Crystal	Space group	Theory	Bulk modulus B [GPa]
MgHfTe2Bi2	I-42d	ML-DFT (r2SCAN)	40.8